# ML estimates for real and hypothetical materials (not first-principles results)

formula & space group & case & theory & κ$_{lat}$ without phonon-isotope scattering [W/(m·K)] \\
\hline
AlSiTe3 & Aem2 & at 300 K & ML-r2SCAN+rVV10 & 4 \\
actinium cobalt oxide (AcCo$_{3}$O$_{6}$) & C2/m & 300 K & ML-r2SCAN+U & 30 \\